Machine-learning estimates

We ran ML-DFT-r2SCAN on Hf2LaRe2Sc2V4 (space group #139) and found that its volume-specific absorption cross-section σ_abs/V of a small sphere in H₂O (400–700 nm) is 12.4 μm²/μm³. We ran ML-DFT-r2SCAN on Ag7Ca2HfIn14Ni2Ru4 (space group #1) and found that its volume-specific absorption cross-section σ_abs/V of a small sphere in H₂O (400–700 nm) is 14.8 μm²/μm³. When CuNb4Rh2 (space group #166) is calculated with ML-DFT-r2SCAN, the volume-specific absorption cross-section σ_abs/V of a small sphere in H₂O (400–700 nm) is 11.2 μm²/μm³. We ran ML-DFT-r2SCAN on Co4PPt4S5 (space group #216) and found that its volume-specific absorption cross-section σ_abs/V of a small sphere in H₂O (400–700 nm) is 14.8 μm²/μm³. When Cu2HfIn3NiTa2 (space group #38) is calculated with ML-DFT-r2SCAN, the volume-specific absorption cross-section σ_abs/V of a small sphere in H₂O (400–700 nm) is 12.8 μm²/μm³. We ran ML-DFT-r2SCAN on Ru2Y2Zn3 (space group #12) and found that its volume-specific absorption cross-section σ_abs/V of a small sphere in H₂O (400–700 nm) is 16.3 μm²/μm³. When MoTbMg6 (space group P4/mmm) is calculated with ML-DFT-r2SCAN, the volume-specific absorption cross-section σ_abs/V of a small sphere in H₂O (400–700 nm) is 16.2 μm²/μm³. When Ag2Au2Zn (space group #15) is calculated with ML-DFT-r2SCAN, the volume-specific absorption cross-section σ_abs/V of a small sphere in H₂O (400–700 nm) is 30.5 μm²/μm³.